| Compound | Symmetry | Theory | Remark | Highest Γ-point phonon frequency [cm^-1] |
|---|---|---|---|---|
| BaMg3Te6O2 | Pa-3 | ML-r²SCAN | without LO-TO splitting | 477 |
| calcium barium tungsten oxide Ca2BaWO6 | R3 | ML-HSE | without LO-TO splitting | 822 |
| stannite CuZn2InSe4 | - | ML-r2SCAN+rVV10 | without LO-TO splitting | 221 |
| lithium cerium antimonide Li3CeSb2 | P-3m1 | ML-r²SCAN | without LO-TO splitting | 366 |
| Ag2AlSn(PO4)3 | Cc | ML-PBE0 | without LO-TO splitting | 1211 |
| DySF | Pmmn | ML-r2SCAN+rVV10 | without LO-TO splitting | 417 |
| BaBr2 | P-62m | ML-r2SCAN+rVV10 | without LO-TO splitting | 143 |
| AlZn2Si2P5 | C2 | ML-r²SCAN | without LO-TO splitting | 504 |
| Ba3Ca3WSeO12 | P1 | ML-r²SCAN | without LO-TO splitting | 807 |
| strontium yttrium silver sulfide SrYAgS3 | C2/m | ML-r²SCAN | without LO-TO splitting | 294 |
| cesium lutetium titanium oxide Cs2Lu2Ti3O10 | C2/c | ML-r2SCAN+U | without LO-TO splitting | 834 |
| Lu4BP3O12 | P21/c | ML-r²SCAN | without LO-TO splitting | 1223 |
| AgTe6As2AuC2S | I-42m | ML-r²SCAN | without LO-TO splitting | 978 |
| cobalt indium sulfide CoIn2S4 | I-42m | ML-r²SCAN | without LO-TO splitting | 334 |
| CsSr(SiO3)F | P-6m2 | ML-r²SCAN | without LO-TO splitting | 981 |
| Mn5Al2Ag5Pd3O20 | I4/mmm | ML-HSE | without LO-TO splitting | 749 |
| SrAgAsO4 | Imma | ML-r²SCAN | without LO-TO splitting | 832 |
| Ca2Sn3O8 | C2/m | ML-r²SCAN | without LO-TO splitting | 640 |
| zirconium manganese silicide ZrMn2Si2 | I4/mmm | ML-r²SCAN | without LO-TO splitting | 454 |
| Cu2TaBiO6 | R3 | ML-HSE | without LO-TO splitting | 796 |
| Ta3Rh2PtAl2Sb | I-4m2 | ML-r²SCAN | without LO-TO splitting | 346 |
| Dy2Ru2O7 | Fd-3m | ML-PBEsol+U | without LO-TO splitting | 706 |
| Cs6MgTl6Sn6 intermetallic | P1 | ML-r²SCAN | without LO-TO splitting | 225 |
| BaMo2TeO9 | P21 | ML-r²SCAN | without LO-TO splitting | 938 |
| Ca2HfSiO6 | Pm-3m | ML-r²SCAN | without LO-TO splitting | 837 |
| SrHf2Mg3Ge10Se18S6 | Cm | ML-r²SCAN | without LO-TO splitting | 369 |
| Sr2CeHfO6 | P21/c | ML-r²SCAN | without LO-TO splitting | 727 |
| tin oxide Sn3O4 | Pbam | ML-r2SCANh | without LO-TO splitting | 622 |
| La4MgGa2SiO12 | R-3 | ML-r²SCAN | without LO-TO splitting | 761 |
| CaIn(BO3)F2 | P63/m | ML-r²SCAN | without LO-TO splitting | 1293 |
| potassium bismuth sulfide KBiS2 | P21/c | ML-r2SCAN+rVV10 | without LO-TO splitting | 299 |
| AgTa(ScO4)2 | C2/m | ML-r²SCAN | without LO-TO splitting | 845 |